# Learned estimates of DFT results for materials that may not exist (not first-principles results)

compound  symmetry  method  lattice contribution to the thermal conductivity at 300 K (directional average, single isotope per element, r2SCAN + BTE) [W/(m K)]
Ca₅Hf₈O₂₄Pb₃  Pmc2₁  ML-r2SCAN  1.36